ML estimates for known or invented materials:

At the ML-r2SCANh level, Ga4SnO8 [#12] (remark: without LO-TO splitting) shows a top zone-centre optical mode of 799 1/cm. According to ML-HSE06, a SrMg2Ta2GeO8(10-1) slab [#1] (from the bulk band edges) has an E_vac − E_VBM of 4.2 eV. At the ML-r2SCAN level, a SrHfO3(310) slab [#127] shows an E_vac − E_VBM of 5.4 eV. At the ML-r2SCAN+rVV10 level, the ScAl3(111) (Pm-3m)/NiSi2(110) (Fm-3m) interface (remark: this method failed a lab check) shows a W_sep of 2.4 J m⁻². At the ML-r2SCAN, quasi-harmonic to first order level, Ca2SiO4 [Fd-3m] shows a mean linear thermal expansion coefficient at 300 K from r2SCAN of 9 ppm/K. According to ML-HSE06 with spin–orbit coupling, In0.875Ga0.125As/AlAs0.25Sb0.75 on GaAs(110) (remark: this method failed a lab check) has a CBO (AlAs0.25Sb0.75 − In0.875Ga0.125As) of 0.4 eV. According to ML-r2SCAN, Ta3Ru2 [#65] has an estimated band-gap energy of 0.0 eV. At the ML-r2SCAN level, the Zn_Y + Y_Zn antisite pair in Y2ZnC [#166] (charge: 0) shows a swap energy ΔE_swap for two nearby atoms of 3.0 eV. At the ML-r2SCAN+rVV10 level, RbLiSi10O21 [#13] shows a modulus of rigidity (G) of 35 GPa. According to ML-r2SCAN, a dilute Mn impurity in bcc Re has a solution energy E_sol (elemental solute reference) of 0.0 eV. At the ML-r2SCAN level, the (100) surface of NaGdI4 [P2/c] shows a surface energy per unit area of 0.1 J m⁻². At the ML-r2SCAN level, Sr4RhPd3 [Pmm2] shows a modulus of rigidity (G) of 20 GPa. According to ML-r2SCAN, the crystalline Tc/a-ZrO2 interface (remark: a learned potential made the glass; this method failed a lab check) has an EWF of 4.2 eV. According to ML-r2SCAN, quasi-harmonic to first order, Hf2ZnN [R-3m] has a mean linear thermal expansion coefficient at 300 K from r2SCAN of 8 ppm/K. At the ML-r2SCAN level, the (102) surface of AlMnCo4Ge2 [I41/amd] shows a WF of 4.5 eV. According to ML-r2SCAN with HSE06 band edges, the TiAl2/GaP(100) metal-semiconductor junction (remark: this method failed a lab check) has an E_c − E_F at the interface of 1.0 eV.